# Estimates from a network trained on simulations for possibly hypothetical materials (not first-principles results)

We ran ML-r²SCAN+rVV10 with HSE06 band edges on an anti-ThCr2Si2-type La₂BiO₂(103) contact on fluorite CaF₂(111) (remark: this method failed a lab check) and found that its Schottky barrier height for electrons is 2.5 eV.
We ran ML-r²SCAN+rVV10 with HSE06 band edges on a FeB-type ZrGe(001) contact on cubic RuSi(110) (remark: this method failed a lab check) and found that its Schottky barrier height for electrons is 0.4 eV.
We ran ML-r²SCAN+rVV10 with HSE06 band edges on a L12 ScRh₃(100) contact on orthorhombic CaB₂O₄(001) (remark: this method failed a lab check) and found that its Schottky barrier height for electrons is 2.7 eV.
When a fcc Co(100) contact on orthorhombic BaH₂(100) is calculated with ML-r²SCAN+rVV10 with HSE06 band edges (remark: this method failed a lab check), the Schottky barrier height for electrons is 1.2 eV.
When a tetragonal Zr₂Ni(101) contact on A-type Nd₂O₃(0001) is calculated with ML-r²SCAN+rVV10 with HSE06 band edges (remark: this method failed a lab check; 4f levels left out), the Schottky barrier height for electrons is 1.2 eV.
When a rhombohedral Bi(0001) contact on orthorhombic perovskite NaMgF₃(001) is calculated with ML-r²SCAN+rVV10 with HSE06 band edges (remark: this method failed a lab check), the Schottky barrier height for electrons is 3.5 eV.
We ran ML-r²SCAN+rVV10 with HSE06 band edges on a rock-salt NdTe(100) contact on rhombohedral Ga₂O₃(0001) (remark: this method failed a lab check; 4f levels left out) and found that its Schottky barrier height for electrons is 0.3 eV.
When I4/mcm Nb5Si3(110) on P-4m2 GdInP2(100) [zincblende (110)] is calculated with ML-r²SCAN+rVV10 with HSE06 band edges (remark: this method failed a lab check; 4f levels left out), the Schottky barrier height for electrons is 0.5 eV.